Machine-learning estimates, not calculations

At the ML-predicted r2SCAN+rVV10 level, rhombohedral Al₂O₃(01-12) with a C15 LuIr₂(111) overlayer (remark: this method failed a lab check: work of separation) shows a work per unit area to separate the interface into two free surfaces of 1.8 J m⁻². According to ML-predicted r2SCAN+rVV10, P6222 TaGe2(10-10) on Pm-3m LuPd(100) has a work per unit area to separate the interface into two free surfaces of 3.5 J m⁻². At the ML-predicted r2SCAN+rVV10 level, P63/mmc Hf(0001) on R-3m RbHoO2(10-14) (remark: this method failed a lab check: work of separation) shows a work per unit area to separate the interface into two free surfaces of 1.6 J m⁻². According to ML-predicted r2SCAN+rVV10, cubic Pd₁₃Te₃(111) with a cubic YIr₂(111) overlayer has a work per unit area to separate the interface into two free surfaces of 3.8 J m⁻². According to ML-predicted r2SCAN+rVV10, antiperovskite K₃OI(110) with a bcc Ta(110) overlayer (remark: this method failed a lab check: work of separation) has a work per unit area to separate the interface into two free surfaces of 0.3 J m⁻². At the ML-predicted r2SCAN+rVV10 level, orthorhombic NiGe(011) with a B2 TiTc(110) overlayer shows a work per unit area to separate the interface into two free surfaces of 3.3 J m⁻². According to ML-predicted r2SCAN+rVV10, cubic NaCl(100) with a zinc-blende ZnTe(100) overlayer has a work per unit area to separate the interface into two free surfaces of 0.2 J m⁻². According to ML-predicted r2SCAN+rVV10, tetragonal MgF₂(101) with a hexagonal Be(10-10) overlayer (remark: this method failed a lab check: work of separation) has a work per unit area to separate the interface into two free surfaces of 0.7 J m⁻². At the ML-predicted r2SCAN+rVV10 level, rhombohedral Ba₃Nb₂O₈(01-12) with a tetragonal SrS₂(100) overlayer shows a work per unit area to separate the interface into two free surfaces of 1.2 J m⁻². At the ML-predicted r2SCAN+rVV10 level, trigonal Te(10-10) with a rhombohedral Ba₂BiSbO₆(11-20) overlayer shows a work per unit area to separate the interface into two free surfaces of 0.3 J m⁻². According to ML-predicted r2SCAN+rVV10, hexagonal Co(10-10) with a tetragonal Hf₃Si₂(110) overlayer has a work per unit area to separate the interface into two free surfaces of 4.4 J m⁻². At the ML-predicted r2SCAN+rVV10 level, tetragonal ZnGeP₂(110) with a cubic ScSe(100) overlayer (remark: this method failed a lab check: work of separation) shows a work per unit area to separate the interface into two free surfaces of 1.3 J m⁻². At the ML-predicted r2SCAN+rVV10 level, AlB2-type ThNi₂(0001) with a trigonal PtSe₂(0001) overlayer shows a work per unit area to separate the interface into two free surfaces of 1.9 J m⁻². According to ML-predicted r2SCAN+rVV10, tetragonal NbP(001) with a trigonal ZrTe₂(0001) overlayer has a work per unit area to separate the interface into two free surfaces of 2 J m⁻². At the ML-predicted r2SCAN+rVV10 level, a Mo(110) coating on Ta-ended TaB₂(0001) (remark: this method has passed no lab check, and failed one on pairs that react) shows a reversible work per unit area to separate the interface into two free surfaces of 5.6 J m⁻². At the ML-predicted r2SCAN+rVV10 level, an Y(0001) coating on YF₃(111) (remark: this method failed a lab check: a work of adhesion's change between two substrates) shows a reversible work per unit area to separate the interface into two free surfaces of 1.2 J m⁻². At the ML-predicted r2SCAN+rVV10 level, Pm-3m SmRh(110) on Fm-3m Co2FeSi(110) shows a work per unit area to separate the interface into two free surfaces of 3.1 J m⁻². According to ML-predicted r2SCAN+rVV10, rhombohedral KNdS₂(10-14) with a rock-salt MgO(100) overlayer has a work per unit area to separate the interface into two free surfaces of 0.5 J m⁻². At the ML-predicted r2SCAN+rVV10 level, P63mc GaN(10-10) on Fm-3m BaSe(100) shows a work per unit area to separate the interface into two free surfaces of 0.7 J m⁻². At the ML-predicted r2SCAN+rVV10 level, Pm-3m Mg3NF3(100) on P213 ZrOS(100) shows a work per unit area to separate the interface into two free surfaces of 1.8 J m⁻². According to ML-predicted r2SCAN+rVV10, rhombohedral RbLuO₂(0001) with a tetragonal WSi₂(110) overlayer (remark: this method failed a lab check: work of separation) has a work per unit area to separate the interface into two free surfaces of 0.6 J m⁻². At the ML-predicted r2SCAN+rVV10 level, Im-3m Ta(100) on P63/mmc CuS(0001) shows a work per unit area to separate the interface into two free surfaces of 4.7 J m⁻². According to ML-predicted r2SCAN+rVV10, rhombohedral BaTiO₃(11-20) with an orthorhombic YSi(111) overlayer (remark: this method failed a lab check: work of separation) has a work per unit area to separate the interface into two free surfaces of 1.4 J m⁻². At the ML-predicted r2SCAN+rVV10 level, Pm-3m VTc(110) on F-43m InP(111)B (remark: this method failed a lab check: work of separation) shows a work per unit area to separate the interface into two free surfaces of 3.2 J m⁻². At the ML-predicted r2SCAN+rVV10 level, rhombohedral LaAlO₃(01-12) with a tetragonal PtS(101) overlayer shows a work per unit area to separate the interface into two free surfaces of 0.9 J m⁻². According to ML-predicted r2SCAN+rVV10, a Cd(0001) coating on ZrN(001) (remark: this method has passed no lab check, and failed one on pairs that react) has a reversible work per unit area to separate the interface into two free surfaces of 1.3 J m⁻². At the ML-predicted r2SCAN+rVV10 level, cubic BeS(111)A with a hexagonal InGaO₃(0001) overlayer shows a work per unit area to separate the interface into two free surfaces of 2.3 J m⁻². At the ML-predicted r2SCAN+rVV10 level, orthorhombic ZnSiN₂(100) with a tetragonal Ba₂TiSi₂O₈(110) overlayer shows a work per unit area to separate the interface into two free surfaces of 1.6 J m⁻². At the ML-predicted r2SCAN+rVV10 level, Pm-3m CoAl(110) on P63/mmc Ti3SiC2(0001) shows a work per unit area to separate the interface into two free surfaces of 4.7 J m⁻². At the ML-predicted r2SCAN+rVV10 level, hexagonal Na₃As(10-10) with an orthorhombic NaAlF₄(010) overlayer shows a work per unit area to separate the interface into two free surfaces of 0.3 J m⁻². According to ML-predicted r2SCAN+rVV10, rhombohedral RbLuSe₂(10-14) with a CrB-type TaB(001) overlayer (remark: this method failed a lab check: work of separation) has a work per unit area to separate the interface into two free surfaces of 1 J m⁻². According to ML-predicted r2SCAN+rVV10, Imm2 Cu2GeTe3(101) on Fd-3m YIr2(100) has a work per unit area to separate the interface into two free surfaces of 2.8 J m⁻².